Formula & Space group & Functional & Estimated band gap [eV] \\
\hline
Gd5V2O12 & C2 & ML-HSE06 & 2.65 \\
CaHg3Cd3O7LiCl & P-3m1 & ML-HSE06+D3 & 2.39 \\